Estimates for ideal, clean interfaces

With surrogate r2SCAN+rVV10, we obtain for Fd-3m LaRh2(110) on P63/mmc Ti(10-11) a W_sep of 4.51 J/m^2. With surrogate r2SCAN+rVV10, we obtain for CsCuO (100) (Cmcm) on a Ca3SnO (110) (Pm-3m) substrate a W_sep of 0.7 J/m^2. Calculations on Nb3Se4 (10-10) (P6_3/m) on a MgTe2 (100) (Pa-3) substrate with surrogate r2SCAN+rVV10 (remark: this method failed a lab check: work of separation) yield a W_sep of 1.12 J/m^2. With surrogate r2SCAN+rVV10, we obtain for Bi (01-12) (R-3m) on a Hf2Ge (211) (I4/mcm) substrate a W_sep of 1.82 J/m^2. Calculations on Zr5Al3C (10-10) (P6_3/mcm) on a CdTe (110) (F-43m) substrate with surrogate r2SCAN+rVV10 (remark: this method failed a lab check: work of separation) yield a W_sep of 1.51 J/m^2. With surrogate r2SCAN+rVV10, we obtain for C2/c Pd5B2(100) on Fm-3m Cu(110) a W_sep of 2.91 J/m^2. Calculations on NdSe (100) (Fm-3m) on a Sn (101) (I4_1/amd) substrate with surrogate r2SCAN+rVV10 yield a W_sep of 1.16 J/m^2. With surrogate r2SCAN+rVV10, we obtain for HgPo (110) (Fm-3m) on an Au (111) (Fm-3m) substrate a W_sep of 1.45 J/m^2.